Estimates for ideal, clean interfaces

1. Al-terminated aluminium diboride-type AlB2(0001) with a Ba(110) overlayer: estimated r2SCAN+rVV10 (remark: this method has passed no lab check, and failed one on pairs that react) W_sep 1.5 J/m^2
2. Pm-3m Ti3AlN(100) on I4/mmm Ba2ZrS4(001): estimated r2SCAN+rVV10 (remark: this method failed a lab check: work of separation) W_sep 1.3 J/m^2
3. NbN(10-10) [P-6m2] on top of Ca2ZnN2(001) [I4/mmm]: estimated r2SCAN+rVV10 (remark: this method failed a lab check: work of separation) W_sep 1 J/m^2
4. Y3Ge5(011) [Fdd2] on top of PrHg(100) [Pm-3m]: estimated r2SCAN+rVV10 W_sep 2.2 J/m^2
5. In(101) [I4/mmm] on top of IrGe(001) [Pnma]: estimated r2SCAN+rVV10 W_sep 1.9 J/m^2
6. MgPSe3(0001) [R-3] on top of SnSe2(0001) [P-3m1]: estimated r2SCAN+rVV10 W_sep 0.2 J/m^2
7. Cr2AlC(0001) [P6_3/mmc] on top of BaMg2Sb2(0001) [P-3m1]: estimated r2SCAN+rVV10 (remark: this method failed a lab check: work of separation) W_sep 2.2 J/m^2
8. Cu2SnTe3(121) [Imm2] on top of Sr4As2O(101) [I4/mmm]: estimated r2SCAN+rVV10 (remark: this method failed a lab check: work of separation) W_sep 1 J/m^2